A fitted model's guesses for possibly hypothetical materials (not calculations):

HfSiSeS3 (No. 59), at 300 K by ML-r2SCAN -> isotopically pure κ_ph 6 W m⁻¹ K⁻¹
Mg4RuGa5 (I4mm) by ML-r2SCAN -> bulk modulus B_0 71 GPa
Ag5HgBr12 (P-1) by ML-r²SCAN+rVV10 -> effective mass of electrons 11 mₑ
LaIn0.25Ga0.75O3/PbTiO3, (001) orientation, at the in-plane lattice constant of LaGaO3 by an ML model of a dielectric-dependent hybrid + SOC (remark: this method failed a lab check) -> VBO (LaGa0.75In0.25O3 − PbTiO3) -1.3 eV
Zr2TaSiAsSe (No. 115) by ML-r2SCAN -> bulk modulus B_0 138 GPa
Mo2RhPt9 (No. 123) by ML-r2SCAN -> plasma frequency 3.6 eV
La4Sc4As3S4 (No. 164) by ML-r2SCAN -> electrical resistivity at 300 K 37 μΩ·cm
K2RbBr7 (No. 139) by ML-r²SCAN+rVV10 -> m_h* 1.5 mₑ
Al0.125Ga0.875Sb/GaAs0.375Sb0.625 on InP(001) by ML-HSE06 + SOC (remark: this method failed a lab check) -> CBO (GaAs0.375Sb0.625 − Al0.125Ga0.875Sb) -0.3 eV
MnMo2F12 (No. 2), (100)-oriented surface, from the bulk band edges by ML-r²SCAN+U+rVV10 -> VBM depth below vacuum 7.8 eV
Hf6In7 (No. 166), (20-25)-oriented surface by ML-r2SCAN -> E_vac − E_F 4.1 eV
C8H14 (No. 14) by ML-r2SCAN (remark: without LO-TO splitting) -> maximum zone-center phonon frequency (no LO-TO splitting) 3232 cm^-1
ZnSe (110) with a PdCu3 overlayer by ML-r2SCAN -> energy per unit interface area 1.1 J/m2
RbAg2ZnF5 (No. 71) by ML-r2SCAN -> electronic dielectric constant 2.8
Mn3FeN (No. 47) by ML-r2SCAN -> plasma frequency 2.7 eV
Zr3Hf/amorphous ZrO2 interface by ML-r2SCAN (remark: a learned potential made the glass) -> unrelaxed interfacial separation energy per unit area 4.2 J/m2